Estimates, from a fitted model

For each compound: ML-estimated bandgap [electronvolts]; ML-estimated formation enthalpy [eV/atom]; ML-estimated characteristic Debye temperature [K]
TiTl0.6Si0.4Se2 = 0.65 -0.9 198
WS1.8O0.2 = 2.00 -0.9 263
Lu₀.₂₅Nd₀.₇₅VO₄ = 3.55 -3.1 396
CsInBa₀.₀₂Sn₁.₉₈S₆ = 2.50 -0.8 195
Ge₀.₆Hg₁.₄Sb₂Te₂Se₃ = 0.71 -0.21 160
KSbO₂ = 2.88 -1.7 243
InDyAs₂ = 0.71 -0.9 247
ScCuS₁.₇Br₀.₃ = 1.85 -1.5 325
RbCd₃.₈₅Ga₅Cu₀.₁₅O₁₂ = 2.84 -1.9 347
Sb₀.₈Bi₀.₂SeI = 1.48 -0.29 136
Fe₂Si₂O₉ [#43] = 1.98 -2.0 464
Ga₆CeLiBrO₁₃ = 3.18 -2.2 443
Ni₃ZnTa₂O₉ = 3.44 -2.2 463
Li₃Rb₂SbO₄ = 3.84 -1.9 274
Eu₃Si₂Ag₂Se₈ = 2.17 -1.2 193
K₀.₉₉Cs₀.₀₁F = 10.49 -3.0 327
BiV₂GdSe₈ = 0.54 -0.9 189
KAgGeS3 = 2.55 -0.71 206
InHg₄As₁.₁₈Br₄.₈₂ = 2.24 -0.56 120
Bi₁.₇Sb₀.₃S₃ = 1.24 -0.31 189
Na0.92Li0.08SbTe2 = 0.53 -0.50 168
ZnSb₂Si = 1.18 -0.06 280
Mo₀.₈₅Ta₀.₁₅O₂ = 0.82 -2.2 539
Ge1.6Sn0.4Bi2Te5 = 0.30 -0.24 163